Output of a DFT surrogate for known or invented materials (not simulated directly):

When TiAl2 in Fd-3m is calculated with ML-GGA-PBEsol, the intrinsic resistivity at 300 K is 27.7 μΩ cm.